Estimates for ideal, clean interfaces

ML-estimated r2SCAN+rVV10 predicts that the B2 PrHg (110)/hexagonal Ru (0001) interface has an ideal work of separation (W<sub>sep</sub>) of 3.3 J m⁻².
ML-estimated r2SCAN+rVV10 predicts that Im-3m Mo(100) on P4/mmm CuAu(101) has an ideal work of separation (W<sub>sep</sub>) of 3.42 J m⁻².
ML-estimated r2SCAN+rVV10 predicts that the interface between Tl (0001) and TaN (001) (rock salt type) (remark: this method has passed no lab check, and failed one on pairs that react) has a separation work of 1.15 J m⁻².
ML-estimated r2SCAN+rVV10 predicts that P4/mmm TaRu(101) on I-42d AgGaSe2(101) (remark: this method failed a lab check: work of separation) has an ideal work of separation (W<sub>sep</sub>) of 2.04 J m⁻².
ML-estimated r2SCAN+rVV10 predicts that the hexagonal Mg (10-11)/tetragonal Mo<sub>2</sub>N (100) interface has an ideal work of separation (W<sub>sep</sub>) of 2.56 J m⁻².
ML-estimated r2SCAN+rVV10 predicts that the rhombohedral Bi (01-15)/cubic BaF<sub>2</sub> (111) interface (remark: this method failed a lab check: work of separation) has an ideal work of separation (W<sub>sep</sub>) of 0.21 J m⁻².
ML-estimated r2SCAN+rVV10 predicts that the trigonal Ni<sub>2</sub>In<sub>3</sub> (0001)/orthorhombic Cu<sub>2</sub>SnTe<sub>3</sub> (101) interface has an ideal work of separation (W<sub>sep</sub>) of 1.54 J m⁻².
ML-estimated r2SCAN+rVV10 gives the cubic YPd<sub>3</sub> (100)/cubic TaN (100) interface an ideal work of separation (W<sub>sep</sub>) of 2.74 J m⁻².